| Compound | Symmetry | Method | Bulk modulus B [GPa] |
|---|---|---|---|
| CaYAlGeO6 | P2/m, monoclinic | ML-r²SCAN | 196 |